Surrogate-model predictions

Within estimated r²SCAN+rVV10, orthorhombic Sr2PdO3(001) grown on tetragonal CuGaS2(110) is found to have an ideal work of separation (W_sep) of 0.52 J/m².
Within estimated r²SCAN+rVV10, hexagonal SrAgP(0001) grown on cubic BaF2(111) is found to have an ideal work of separation (W_sep) of 0.69 J/m².
Within estimated r²SCAN+rVV10, α-B6O(10-11) grown on paraelectric BaAl2O4(0001) is found to have an ideal work of separation (W_sep) of 3.19 J/m².
Within estimated r²SCAN+rVV10, orthorhombic ScSi(001) grown on cubic HfRu(110) is found to have an ideal work of separation (W_sep) of 3.07 J/m².
Within estimated r²SCAN+rVV10, β-Ta2N(0001) grown on hexagonal WS2(0001) (remark: this method failed a lab check: work of separation) is found to have an ideal work of separation (W_sep) of 2.21 J/m².
orthorhombic PtGe(011) grown on rhombohedral Ni3Se2(10-11) was studied in estimated r²SCAN+rVV10, where its ideal work of separation (W_sep) equals 1.14 J/m².
hexagonal VB2(10-12) grown on cubic FeSi(110) was studied in estimated r²SCAN+rVV10 (remark: this method failed a lab check: work of separation), where its ideal work of separation (W_sep) equals 4.74 J/m².
Within estimated r²SCAN+rVV10, the ZrO2(−111) (baddeleyite type)/CuAu(101) interface (remark: this method failed a lab check: a work of adhesion's change between two substrates) is found to have a separation work of 0.86 J/m².